Estimates, from a fitted model

Columns: ML-estimated bandgap [eV]; ML-estimated Young's modulus [GPa]
Ba1 I1 Lu1 S2: 3.20, 56
MgIn1.5C0.5N2: 1.87, 161
CsTlBr3: 1.98, 17.2
Na2Ag0.2SbCu0.8S3: 1.83, 33.5
Ca1 O4 Y2 (Pnma): 5.67, 167
As11 Be1 Cd14 Cs3: 0.62, 46.3
Cd0.98Ca0.02S: 2.52, 45.3
Au1 Dy1 S5 Sn1 Tl2: 1.66, 45.0